{"formula": "Ag2S", "sg": "P21/c", "case": "(001) surface", "xc": "ML-r2SCAN", "ionization potential [eV]": 5.6}